Machine-learning estimates, not calculations

Q: What does ML-estimated DFT-HSE06 give for a Zr–Fe defect pair (Zr<sub>Ga</sub>–Fe<sub>i</sub>) in beta-Ga<sub>2</sub>O<sub>3</sub> (space group C2/m)?
A: The binding energy E<sub>b</sub> (neutral defects, energy cost of separating the pair) is 0.11 eV.